Estimates from a network trained on simulations (not simulated directly):

| formula | space group | case | functional | remark | result |
|---|---|---|---|---|---|
| Ga<sub>7</sub>Al<sub>24</sub>CrN<sub>32</sub> | Cm, #8 | (20-1) slab | ML-DFT (r2SCAN) | - | VBM depth below vacuum 4.6 eV |
| amorphous Se-As-Ga (25 at.% As and 11 at.% Ga, balance Se) | - | - | ML-r2SCAN+rVV10 | a learned potential made the glass | formation energy per atom -0.2 eV/atom |
| NaScZrTaN4 | I4/mmm | - | ML-DFT (r2SCAN) | - | shear modulus 159 GPa |
| 4H-SiC–Al<sub>0.6</sub>Sr<sub>0.4</sub>O<sub>1.3</sub> interface | - | - | ML-r2SCAN with hybrid band edges | a learned potential made the glass; this method failed a lab check | conduction-band offset ΔE<sub>c</sub> (Al<sub>0.6</sub>Sr<sub>0.4</sub>O<sub>1.3</sub> relative to 4H-SiC) 0.7 eV |
| BiMg<sub>2</sub>YO<sub>6</sub> | R3, #146 | - | ML-DFT (r2SCAN) | - | electron effective mass m* 0.6 m_e |
| BaSn<sub>0.5</sub>Ti<sub>0.5</sub>O<sub>3</sub>–SrZr<sub>0.5</sub>Hf<sub>0.5</sub>O<sub>3</sub> heterointerface, strained to BaSn<sub>0.5</sub>Ti<sub>0.5</sub>O<sub>3</sub> (001) | - | - | an ML model of a dielectric-dependent hybrid + spin-orbit coupling | this method failed a lab check | VBM of BaSn<sub>0.5</sub>Ti<sub>0.5</sub>O<sub>3</sub> relative to SrZr<sub>0.5</sub>Hf<sub>0.5</sub>O<sub>3</sub> 0.3 eV |
| Sb<sub>2</sub>(Ba<sub>2</sub>O<sub>4</sub>)<sub>3</sub>·6H<sub>2</sub>O | P-1, #2 | (-121) slab | ML-r2SCAN+rVV10 | - | E<sub>surf</sub> 0.6 J/m2 |
| Sr(111) coating on Zr-ended SrZrO<sub>3</sub>(010) | - | - | ML-r2SCAN+rVV10 with HSE06 band edges | - | Schottky barrier height for electrons 0.4 eV |
| tetragonal CuGaSe<sub>2</sub>(110) with a rhombohedral LaCuO<sub>2</sub>(01-12) overlayer | - | - | ML-r2SCAN+rVV10 with HSE06 band edges | - | VBM of LaCuO<sub>2</sub> relative to CuGaSe<sub>2</sub> -1.2 eV |
| KVSe<sub>2</sub> | R-3m, #166 | - | ML-DFT (r2SCAN) | - | ΔE<sub>f</sub> -1.2 eV/atom |
| film of crystalline Sn on HfSiO<sub>4</sub> | - | - | ML-DFT (r2SCAN) | a learned potential made the glass | W<sub>sep</sub> (unrelaxed) 0.3 J/m2 |
| ordered Ba<sub>1.5</sub>Ca<sub>0.5</sub>SbCl | Cm, #8 | - | ML-r2SCAN+rVV10 | - | electron effective mass m* 0.5 m_e |